Output of a DFT surrogate for real and hypothetical materials (not first-principles results)

According to ML-r²SCAN+rVV10 and HSE06, K<sub>2</sub>CoS<sub>2</sub> [Ibam] has an α<sub>e</sub> of 15 Å³ per formula unit.
At the ML-hybrid DFT (HSE06) level, BaMo<sub>6</sub>O<sub>10</sub> [Pnma] shows an α<sub>e</sub> of 35 Å³ per formula unit.